1. amorphous Sb69Al23Mg8 oxynitride with 33% N: ML-r2SCAN meta-GGA (remark: a learned potential made the glass) estimated gap with tail states 2.07 eV